Surrogate-model predictions

beta-Si3N4, germanium on the silicon site next to a manganese atom at an interstitial site by ML-HSE06 => binding energy in the neutral charge state 0.33 eV
zinc-blende GaAs, Ge-on-Ga substitution next to one As atom in place of a host Ga atom by ML-HSE06 => binding energy at E_F = mid-gap -0.1 eV
polar orthorhombic HfO2, Ta_Hf-Cu_i pair by ML-HSE06 (remark: shallow levels aren't counted) => ε(+1/0) − E_V 4.69 eV
wurtzite GaN, C substituting for N paired with a F_N substitution by estimated HSE06 (remark: shallow levels aren't counted) => position of the +1/-1 level above the VBM 3.03 eV
SiC [F-43m], S_Si bound to a nearest-neighbour Si vacancy [-1], 3C by estimated r2SCAN => migration barrier 4.17 eV
CuAu-I ordered InGaAs2 [P-4m2], Mg_In-V_Ga pair, an ordered alloy by ML-predicted HSE06 => binding energy for Mg_In(-1) + v_Ga(-1) → Mg_In–v_Ga(-2) -0.08 eV
quartz (SiO2) [P3221], Lu at a Si site paired with S on the O site by ML-HSE06 (remark: shallow levels aren't counted) => energy of the +2/+1 transition above the valence band top 1.35 eV
monoclinic Ga2O3, Cu interstitial paired with an O_i interstitial by surrogate HSE06 => binding energy evaluated at the host's own trapped hole's level -0.54 eV